# Estimates from a network trained on simulations for possibly hypothetical materials (not first-principles results)

At the ML-r²SCAN level, a-SiO₂/a-HfO₂ (oxide layer: 75% Ti + 25% Zr) (remark: a learned potential made the glass; this method failed a lab check; the HfO2 is largely crystalline) shows a gate threshold voltage shift of -0.066 V.
According to ML-r²SCAN, amorphous SiO2/HfO2 with an oxide layer of 50% Mg and 50% Ta (remark: a learned potential made the glass; this method failed a lab check; the HfO2 is largely crystalline) has a gate threshold voltage shift of -0.162 V.
According to ML-r²SCAN, amorphous SiO2/HfO2 with an oxide layer of 75% Ba and 25% La (remark: a learned potential made the glass; this method failed a lab check; the HfO2 is largely crystalline) has a gate threshold voltage shift of -1.213 V.
According to ML-r²SCAN, a-SiO₂/a-HfO₂ (oxide layer: 50% Ca + 50% Sc) (remark: a learned potential made the glass; this method failed a lab check; the HfO2 is largely crystalline) has a gate threshold voltage shift of -0.524 V.
At the ML-r²SCAN level, a-SiO₂/a-HfO₂ (oxide layer: 50% Al + 50% Ga) (remark: a learned potential made the glass; this method failed a lab check; the HfO2 is largely crystalline) shows a gate threshold voltage shift of 0.166 V.
According to ML-r²SCAN, a-SiO₂/a-HfO₂ (oxide layer: 75% Ba + 25% Li) (remark: a learned potential made the glass; this method failed a lab check; the HfO2 is largely crystalline) has a gate threshold voltage shift of -1.304 V.
At the ML-r²SCAN level, amorphous SiO2/HfO2 with an oxide layer of 75% Nb and 25% Pr (remark: a learned potential made the glass; this method failed a lab check; the HfO2 is largely crystalline) shows a gate threshold voltage shift of -0.256 V.
At the ML-r²SCAN level, a-SiO₂/a-HfO₂ (oxide layer: 75% V + 25% Sr) (remark: a learned potential made the glass; this method failed a lab check; the HfO2 is largely crystalline) shows a gate threshold voltage shift of -0.470 V.